Machine-learning estimates for materials that may not exist (not simulated directly)

Calculations on Nb (110)/Se (101̄0) with ML-r²SCAN+rVV10 with HSE06 band edges (remark: this method failed a lab check) yield an n-type barrier height of 1.20 eV.

Calculations on Na (110)/DyNiSb (110) with ML-r²SCAN+rVV10 with HSE06 band edges (remark: this method failed a lab check; 4f levels left out) yield an n-type barrier height of 0.23 eV.

Calculations on Fm-3m VN(100) on Pna21 BiInO3(010) with ML-r²SCAN+rVV10 with HSE06 band edges (remark: this method failed a lab check) yield an n-type barrier height of 1.33 eV.

Calculations on AuSn (0001)/t-ZrO₂ (001) with ML-r²SCAN+rVV10 with HSE06 band edges (remark: this method failed a lab check) yield an n-type barrier height of 1.09 eV.

Calculations on TaN (101̄0) [P6̄m2]/MgWO₄ (010) with ML-r²SCAN+rVV10 with HSE06 band edges (remark: this method failed a lab check) yield an n-type barrier height of 1.59 eV.

Calculations on P-3m1 Co2AlSi2(0001) on P-4m2 AlInP2(100) [zincblende (110)] with ML-r²SCAN+rVV10 with HSE06 band edges (remark: this method failed a lab check) yield an n-type barrier height of 0.87 eV.

Calculations on Mg (0001)/hexagonal GaN (0001)A with ML-r²SCAN+rVV10 with HSE06 band edges (remark: this method failed a lab check) yield an n-type barrier height of 1.11 eV.

With ML-r²SCAN+rVV10 with HSE06 band edges, we obtain for TiSi₂ (010) [Cmcm]/AlN (112̄0), fit 3 (remark: this method failed a lab check) an n-type barrier height of 2.31 eV.

With ML-r²SCAN+rVV10 with HSE06 band edges, we obtain for AuZn (100)/PaCl₅ (110) (remark: this method failed a lab check) an n-type barrier height of 0.48 eV.

Calculations on P-6m2 TaN(10-10) on P3121 GeO2(10-11) with ML-r²SCAN+rVV10 with HSE06 band edges (remark: this method failed a lab check) yield an n-type barrier height of 1.37 eV.

Calculations on MgB₂ (101̄1)/Ba₃In₂O₆ (001) with ML-r²SCAN+rVV10 with HSE06 band edges (remark: this method failed a lab check) yield an n-type barrier height of -0.43 eV.

With ML-r²SCAN+rVV10 with HSE06 band edges, we obtain for RhSi (111)/Sr₃GaN₃ (0001) (remark: this method failed a lab check) an n-type barrier height of -0.35 eV.

With ML-r²SCAN+rVV10 with HSE06 band edges, we obtain for YPd₃ (100)/ZnSnO₃ (112̄0) (remark: this method failed a lab check) an n-type barrier height of -0.16 eV.

Calculations on TaB₂ (0001)/GaF₃ (011̄2) with ML-r²SCAN+rVV10 with HSE06 band edges (remark: this method failed a lab check) yield an n-type barrier height of 1.31 eV.

With ML-r²SCAN+rVV10 with HSE06 band edges, we obtain for cubic TaN (100)/CaCO₃ (101̄4) (remark: this method failed a lab check) an n-type barrier height of 2.14 eV.

Calculations on P-6m2 MoP(10-10) on Fd-3m Ge(111) with ML-r²SCAN+rVV10 with HSE06 band edges (remark: this method failed a lab check) yield an n-type barrier height of 0.62 eV.

With ML-r²SCAN+rVV10 with HSE06 band edges, we obtain for TmTl (111)/BaSrTi₂O₆ (100) [perovskite (110)], fit 3 (remark: this method failed a lab check; 4f levels left out) an n-type barrier height of 0.06 eV.

Calculations on Cmcm TiSi2(010) on Pnma NdRhO3(100) with ML-r²SCAN+rVV10 with HSE06 band edges (remark: this method failed a lab check; 4f levels left out) yield an n-type barrier height of 0.82 eV.

Calculations on P6/mmm CoSn(10-10) on F-43m SiGe(110) with ML-r²SCAN+rVV10 with HSE06 band edges (remark: this method failed a lab check) yield an n-type barrier height of 0.78 eV.

With ML-r²SCAN+rVV10 with HSE06 band edges, we obtain for In (101)/Cu₂HgSiTe₄ (001) (remark: this method failed a lab check) an n-type barrier height of 0.10 eV.

Calculations on Ti (101̄0)/HfGeO₄ (001) with ML-r²SCAN+rVV10 with HSE06 band edges (remark: this method failed a lab check) yield an n-type barrier height of 1.45 eV.

Calculations on TaNi₂ (110)/YPO₄ (100) with ML-r²SCAN+rVV10 with HSE06 band edges (remark: this method failed a lab check) yield an n-type barrier height of 3.23 eV.

With ML-r²SCAN+rVV10 with HSE06 band edges, we obtain for TiSb₂ (101)/KDyS₂ (101̄4) (remark: this method failed a lab check; 4f levels left out) an n-type barrier height of 0.93 eV.

Calculations on Nb₂Se₃ (101̄)/LaOCl (001), fit 2 with ML-r²SCAN+rVV10 with HSE06 band edges (remark: this method failed a lab check) yield an n-type barrier height of 2.26 eV.